SiTaO<sub>x</sub> glass (Si:Ta = 72:28) was studied in ML-r2SCAN meta-GGA (remark: a learned potential made the glass), where its static relative permittivity equals 6.22.
amorphous Sn31Se42B27 was studied in ML-r2SCAN meta-GGA (remark: a learned potential made the glass), where its static relative permittivity equals 20.6.
Within ML-r2SCAN meta-GGA, Al-Sc-O-N glass (cation ratio Al:Sc = 74:26, N/(N+O) = 0.5) (remark: a learned potential made the glass) is found to have a static relative permittivity of 12.7.
Within ML-r2SCAN meta-GGA, Ga–Te–Se–S glass (42 at.% Ga, 20 at.% Te, 15 at.% Se and 23 at.% S) (remark: a learned potential made the glass) is found to have a static relative permittivity of 12.7.
Within ML-r2SCAN meta-GGA, MgPO<sub>x</sub> glass (Mg:P = 61:39) (remark: a learned potential made the glass) is found to have a static relative permittivity of 7.32.
ZnScO<sub>x</sub> glass (Zn:Sc = 56:44) was studied in ML-r2SCAN meta-GGA (remark: a learned potential made the glass), where its static relative permittivity equals 16.6.
amorphous W33Al32Si22Lu13 oxide was studied in ML-r2SCAN meta-GGA (remark: a learned potential made the glass), where its static relative permittivity equals 7.6.
ZrScO<sub>x</sub> glass (Zr:Sc = 71:29) was studied in ML-r2SCAN meta-GGA (remark: a learned potential made the glass), where its static relative permittivity equals 23.3.
amorphous As17Sb29Se54 was studied in ML-r2SCAN meta-GGA (remark: a learned potential made the glass), where its static relative permittivity equals 21.9.
Within ML-r2SCAN meta-GGA, niobium tantalum oxide glass (Ta/(Nb+Ta) = 0.39) (remark: a learned potential made the glass) is found to have a static relative permittivity of 22.1.
Within ML-r2SCAN meta-GGA, GeWLaO<sub>x</sub> glass (Ge:W:La = 42:31:27) (remark: a learned potential made the glass) is found to have a static relative permittivity of 11.4.
titanium silicon hafnium oxide glass (Si/(Ti+Si+Hf) = 0.27, Hf/(Ti+Si+Hf) = 0.07) was studied in ML-r2SCAN meta-GGA (remark: a learned potential made the glass), where its static relative permittivity equals 16.5.